Estimates from a network trained on simulations for materials that may not exist (not first-principles results):

Calculations on Sr8Zn7O21 in Cc with ML-r2SCAN+U yield an energy of formation of -1.96 eV per atom.

With ML-DFT (r2SCAN), we obtain for Ta3Hf on amorphous Al2O3 with 2 O/nm² between them (remark: a learned potential made the glass) a unrelaxed work of separation of 3.00 J/m².

Calculations on iron replacing zinc (FeZn) in GaZn2CuSe4 in I-42m, No. 121 with ML-r2SCAN with HSE06 band edges (remark: further charges may be stable) yield a transition level above valence band (+1/0) of 0.39 eV.

Calculations on CaLaPTe in R3m with ML-hybrid DFT (HSE06) yield an electronic permittivity of 8.1.

Calculations on Rh2Pt3Cu2Co4Ga in I4/mmm, No. 139 with ML-DFT (r2SCAN) yield a bulk modulus of 211 GPa.

With ML-DFT (r2SCAN), we obtain for C13H15N3O3 in Cc, No. 9 a mean lattice thermal conductivity with one isotope of each element at 300 K by the Boltzmann equation in r2SCAN of 1.35 W/(m K).

Calculations on the (1 1 0) face of Pd5Al2Ti8La4 in C2/c, No. 15 with ML-DFT (r2SCAN) yield a work function of 3.04 eV.

Calculations on amorphous Hf60Te40 oxide with ML-r2SCAN+rVV10 (remark: a learned potential made the glass) yield a formation energy of -2.66 eV/atom.

Calculations on a neutral vacancy on the nitrogen sublattice (VN) in La9AsRu2N11 in C2/m, No. 12 (N-rich) with ML-DFT (r2SCAN) yield a defect formation energy of 0.39 eV.

With ML-DFT (r2SCAN), we obtain for HfSc2TiC2N2 in P4mm a mean linear thermal expansion at 300 K of 7.3 ppm/K.

With ML-DFT (r2SCAN), we obtain for a neutral vacancy on the oxygen sublattice (VO) in KAsP2O7 in P-1, No. 2 (O-rich) a defect formation energy of 3.42 eV.

With ML-r2SCAN with HSE06 band edges, we obtain for FeB4 on InAlAs2(001) (remark: this method failed a lab check) an electron barrier of 0.53 eV.

Calculations on Pb7HgCu8Ho8 in Fmm2, No. 42 with ML-DFT (r2SCAN) yield a plasma frequency of 2.12 eV.

With ML-r2SCAN+rVV10 with HSE06 band edges, we obtain for an AlInAs2(100) [zincblende (110)]/cubic GeTe(110) heterostructure a valence offset (film less substrate) of -0.83 eV.

With an ML model of a dielectric-dependent hybrid with spin–orbit coupling, we obtain for the Sr0.5Ca0.5Zr0.5Ti0.5O3/KTaO3 heterojunction, strained to KTa0.5Nb0.5O3 (001) (remark: this method failed a lab check) an electron barrier from the first layer into the second of -0.81 eV.

Calculations on amorphous Zr39C37P24 with ML-DFT (r2SCAN) (remark: a learned potential made the glass) yield a formation energy of -0.66 eV/atom.

With ML-DFT (PBEsol), we obtain for the (10-10) surface of FeNb3N4 in P63/mmc a work function of 4.13 eV.

With ML-hybrid DFT (HSE06), we obtain for melt-quenched amorphous AlSrSiOx (Al:Sr:Si = 61:25:14) (remark: a learned potential made the glass) an estimated gap with tail states of 5.13 eV.

Calculations on Ta3Y4C7 in F222, No. 22 with ML-DFT (r2SCAN) yield a plasma frequency of 2.33 eV.

Calculations on a SrMg2As2(0001)/K2S3(110) heterostructure with ML-r2SCAN+rVV10 with HSE06 band edges yield a valence offset (film less substrate) of 0.97 eV.

With an ML model of the study of adsorption in HSE06+D4 (starting from r2SCAN's structures), we obtain for the (112) surface of Nb2Ru3Pd3 in Pmmm an adsorption energy of H by HSE06+D4 of -1.07 eV.

With ML-r2SCAN with HSE06 band edges, we obtain for Nb3Ir/Ge(001) (remark: this method failed a lab check) an electron barrier of 0.51 eV.

With ML-r2SCAN+rVV10 with HSE06 band edges, we obtain for a CaGeN2(110)/Zr3GeO8(001) heterostructure a valence offset (film less substrate) of 2.18 eV.

With ML-r2SCAN+rVV10, we obtain for F-43m InP(110) on Pna21 ZnCl2(010) (remark: this method failed a lab check) a work of separation of 0.74 J/m².